Surrogate-model predictions

Pm-3m YMg(100) on I-42d CuInS2(110) by estimated r²SCAN+rVV10 (remark: this method failed a lab check: work of separation) -> work of separation (WoS) 2.7 J/m²
Fm-3m ScAs(100) on Fm-3m SnTe(111) by estimated r²SCAN+rVV10 (remark: this method failed a lab check: work of separation) -> work of separation (WoS) 0.52 J/m²